formula  symmetry  system  functional  remark  result
Mg0.3125Zn0.6875O/AlN on Cd0.1875Zn0.8125O(0001)  -  -  ML-HSE06 + spin-orbit coupling  this method failed a lab check  conduction band offset (AlN relative to Mg$_{0.3125}$Zn$_{0.6875}$O) 1.16 eV
dimolybdenum boride (211) [I4/mcm] on an AlGa$_{3}$N$_{4}$(010) [Cm] [wurtzite (11-20)] substrate  -  -  ML-r2SCAN+rVV10 with HSE06 band edges  this method failed a lab check  n-type SBH 1.17 eV
KCdPO$_{4}$  Pnma, orthorhombic  -  ML-r2SCAN meta-GGA  -  ε$_{s}$ 8.1
amorphous Zr62Si27Ta11 oxide  -  -  ML-r2SCAN+rVV10  a learned potential made the glass  material density 4.92 g/cm³
V$_{3}$Cr$_{3}$Mn$_{2}$  Pmmm, orthorhombic  -  ML-r2SCAN meta-GGA  -  plasma frequency 4.07 eV
Ta7Ti6TlN12  I-4m2  N migration by the vacancy mechanism, path: the easiest  ML-r2SCAN on a learned potential's paths  -  migration energy 2.28 eV
titanium trisulfide (10-1) [P2$_{1}$/m]/bismuth telluride (0001) [R-3m]  -  -  ML-r2SCAN+rVV10 with HSE06 band edges  -  valence band offset (TiS$_{3}$ relative to Bi$_{2}$Te$_{3}$) -0.06 eV
AgBi$_{2}$CuO$_{2}$Se$_{2}$  P-4m2, tetragonal  -  ML-r2SCAN meta-GGA  -  hole effective mass 0.91 m_e
CsPt$_{2}$Cu$_{2}$  C2/m, monoclinic  -  ML-r2SCAN meta-GGA  -  electron-phonon resistivity at 300 K 18.8 μΩ·cm
YSbO$_{4}$  P2$_{1}$/c, monoclinic  native Y interstitial  ML-r2SCAN with HSE06 band edges  further charges may be stable  (0/+1) charge transition level above the VBM 4.07 eV
MnFeSi5  Pm  Fe and Mn on each other's sites, charge: 0  ML-r2SCAN meta-GGA  -  ΔE for site exchange of a nearby atom pair 0.07 eV
BaRu$_{2}$O$_{4}$(001) surface  Pmmn, orthorhombic  -  ML-r2SCAN+rVV10  -  IP 1.70 eV
amorphous Si53Zr43P4 oxide  -  -  ML-r2SCAN+rVV10  a learned potential made the glass  Young's modulus of elasticity 80 GPa
LiAlHf$_{3}$O$_{8}$(10-14) surface  R-3m, rhombohedral  -  ML-r2SCAN meta-GGA  -  IP 6.65 eV
BeSiN$_{2}$  P4$_{1}$2$_{1}$2, tetragonal  interstitial Ne atom  an ML model of the study of a defect (r2SCAN, against HSE06's band edges)  further charges may be stable  defect formation energy for a midgap Fermi level, minimized over the allowed atomic chemical potentials 5.30 eV
amorphous Ge24Se68Te8  -  -  ML-r2SCAN with HSE06's shift  a learned potential made the glass; this method failed a lab check  estimated Tauc-plot optical bandgap 1.57 eV